ML estimates for materials that may not exist:

[ML-r²SCAN] SiO2-Al2O3-La2O3-MgO glass (22.1 mol% MgO, 16.2 mol% Al2O3 and 13.6 mol% La2O3, balance SiO2) (remark: a learned potential made the glass): formation energy E_f = -3.2 eV/atom
[ML-r²SCAN] Ga6Cr2Zr3 (Pmmn): shear modulus of elasticity = 75 GPa
[ML-r²SCAN+rVV10] Ru(0001)/N-terminated Ta2N(0001) (ε-Fe2N structure) stack (remark: this method failed a lab check): interfacial cleavage energy = 3.1 J m-2
[ML-r²SCAN] glassy Fe90Lu6Si4 (remark: a learned potential made the glass; the modulus is about 15% above a fully relaxed glass's): E-modulus = 133 GPa
[ML-r²SCAN] body-centered tetragonal indium, dilute As dopant: impurity solution energy relative to its pure element = 0.4 eV
[ML-PBEsol] La3TeO2 (P-3m1): bulk modulus B = 93 GPa
[ML-r²SCAN] Sb6MgS8 (Fm-3m): predicted bandgap = 0.0 eV
[ML-r²SCAN with HSE06's shift] As28Hf34Te38 glass (remark: a learned potential made the glass; this method failed a lab check): predicted Tauc gap energy E_T = 1.5 eV
[ML-r²SCAN+rVV10] ordered FrCuTe0.5Se0.5 (Pm): m_e* = 0.3 m_0
[ML-HSE06] Te0.7Sc0.17Ti0.13OxNy glass (N/(N+O) = 0.24) (remark: a learned potential made the glass): predicted E_g including tail states = 2.9 eV
[ML-r²SCAN] Ru2KS2(001) (I4/mmm): surface energy = 0.4 J m-2
[ML-r²SCAN+U+rVV10] Zn3MnCa2I3F9 (P2_1/c): hole effective mass m_p* = 2.4 m_0